Task: estimate the ML-r2SCAN result for orthorhombic C1 Dy1 Ru2 Si1 (Cmcm, No. 63).
Answer: elastic tensor component C$_{33}$ 319 GPa